Source of all values: a machine-learned model estimating the named method's output, not calculations or measurements. Some random noise has been added.

The relaxed film-substrate work of separation obtained with ML-predicted r2SCAN for the TiN(001)/C-ended W2C(110) (ζ-Fe2N structure) stack with C at an areal density of 6.3 nm^-2 between the layers (remark: not checked against measurements) is 1.2 J/m².
The ML-predicted r2SCAN data give the relaxed interfacial work of separation for an overlayer of Sn(100) on TaC(001) (rock salt structure) with 12.8 atoms/nm² of Ti at the buried interface (remark: not checked against measurements) as about 2.8 J/m².
For C-ended tungsten carbide-type WC(0001) coated with Pd(001), with 11.4 atoms/nm² of S at the boundary (remark: not checked against measurements), the relaxed separation work expected from ML-predicted r2SCAN is 1.07 J/m².
The ML-predicted r2SCAN+rVV10 prediction for the relaxed separation work of RuAl(110) on ReB2(11-20) (rhenium diboride structure) with Zr at 8.0 atoms per nm² between them (remark: this method has passed no lab check, and failed one on pairs that react) is 3.64 J/m2.
If ML-predicted r2SCAN+rVV10 is used for an interface holding 1.4e15 atoms/cm² of F between Nb(110) and TiO2-ended cubic perovskite-type BaTiO3(001) (remark: this method failed a lab check: a work of adhesion's change between two substrates), the resulting film-substrate work of separation (including relaxation, with the impurity remaining on the surface where it is more stable) is 0.9 J/m².
Using ML-predicted r2SCAN, we find that the relaxed adhesion energy (work per area to split the interface, minimized over which surface keeps the impurity) for RuAl(110) deposited over 1/3 ML of N on CrB-type NbB(111) (remark: not checked against measurements) is 3.0 J/m2.
When Ca(111) on bixbyite-type Sc2O3(110) with 12.5 atoms/nm² of Al where the two meet (remark: not checked against measurements) is treated with ML-predicted r2SCAN, the relaxed work of adhesion is about 1.3 J/m².
